Surrogate-model predictions

## P63/mmc NbSe2(0001) on R-3m RbDyO2(0001)
ML-predicted r2SCAN+rVV10 results
remark: this method failed a lab check: work of separation
ideal work of separation (W_sep): 0.48 J/m^2

## rhombohedral CsICl₂(11-20) on a cubic SiGe(110) substrate
ML-predicted r2SCAN+rVV10 results
ideal work of separation (W_sep): 0.57 J/m^2

## Pnma SrCO3(001) on R-3m RbPrSe2(10-14)
ML-predicted r2SCAN+rVV10 results
ideal work of separation (W_sep): 0.57 J/m^2

## cubic TiRu(100) on a cubic CuAu₃(111) substrate
ML-predicted r2SCAN+rVV10 results
ideal work of separation (W_sep): 3.72 J/m^2

## rhombohedral RbSmS₂(0001) on a hexagonal BaAgSb(0001) substrate
ML-predicted r2SCAN+rVV10 results
ideal work of separation (W_sep): 0.87 J/m^2

## tetragonal MoSi₂(110) on a cubic C(111) substrate
ML-predicted r2SCAN+rVV10 results
remark: this method failed a lab check: work of separation
ideal work of separation (W_sep): 5.59 J/m^2

## I4/mcm Ta5Si3(211) on P-1 HfZrO4(001) [baddeleyite (001)]
ML-predicted r2SCAN+rVV10 results
remark: this method failed a lab check: work of separation
ideal work of separation (W_sep): 1.9 J/m^2

## tetragonal W₅Si₃(110) on a tetragonal LaOF(100) substrate
ML-predicted r2SCAN+rVV10 results
remark: this method failed a lab check: work of separation
ideal work of separation (W_sep): 1.57 J/m^2

## tetragonal In(101) on a tetragonal Bi₂O₂Te(101) substrate
ML-predicted r2SCAN+rVV10 results
remark: this method failed a lab check: work of separation
ideal work of separation (W_sep): 0.63 J/m^2

## orthorhombic BiTaO₄(010) on a hexagonal LiNbO₂(0001) substrate
ML-predicted r2SCAN+rVV10 results
ideal work of separation (W_sep): 1.41 J/m^2

## orthorhombic Ta₅B₆(010) on a tetragonal MoSi₂(101) substrate
ML-predicted r2SCAN+rVV10 results
ideal work of separation (W_sep): 4.73 J/m^2

## hexagonal MoC(10-10) on a cubic Pt(100) substrate
ML-predicted r2SCAN+rVV10 results
ideal work of separation (W_sep): 5.64 J/m^2

## Ir(111) on TiSi2(010) (C54 structure)
ML-predicted r2SCAN+rVV10 results
remark: this method has passed no lab check, and failed one on pairs that react
separation work: 4.53 J/m^2

## cubic SrCl₂(111) on a rhombohedral CaCO₃(0001) substrate
ML-predicted r2SCAN+rVV10 results
ideal work of separation (W_sep): 0.78 J/m^2

## cubic LiBr(110) on an orthorhombic Rb₂Se₃(010) substrate
ML-predicted r2SCAN+rVV10 results
ideal work of separation (W_sep): 0.33 J/m^2

## trigonal La₂O₃(0001) on a monoclinic Ga₂Se₃(010) substrate
ML-predicted r2SCAN+rVV10 results
ideal work of separation (W_sep): 0.75 J/m^2

## cubic Cu(111) on a cubic Fe₄N(111) substrate
ML-predicted r2SCAN+rVV10 results
ideal work of separation (W_sep): 3.54 J/m^2

## P6/mmm CoSn(0001) on Pm-3m TbMg(100)
ML-predicted r2SCAN+rVV10 results
ideal work of separation (W_sep): 3.39 J/m^2

## cubic Fe(110) on a cubic Li₂O(111) substrate
ML-predicted r2SCAN+rVV10 results
remark: this method failed a lab check: work of separation
ideal work of separation (W_sep): 0.58 J/m^2

## cubic NdCd(110) on a tetragonal Si₃Ge(112) [diamond structure (110)] substrate
ML-predicted r2SCAN+rVV10 results
remark: this method failed a lab check: work of separation
ideal work of separation (W_sep): 2.48 J/m^2

## tetragonal PdS(101) on a cubic LaAlO₃(110) substrate
ML-predicted r2SCAN+rVV10 results
ideal work of separation (W_sep): 1.34 J/m^2

## P6/mmm HfB2(0001) on R-3c GaF3(01-12)
ML-predicted r2SCAN+rVV10 results
remark: this method failed a lab check: work of separation
ideal work of separation (W_sep): 2.91 J/m^2

## P63/mmc K3As(0001) on P63mc ZnO(11-20)
ML-predicted r2SCAN+rVV10 results
ideal work of separation (W_sep): 0.75 J/m^2

## tetragonal RuO₂(100) on a cubic AuZn(110) substrate
ML-predicted r2SCAN+rVV10 results
ideal work of separation (W_sep): 1.95 J/m^2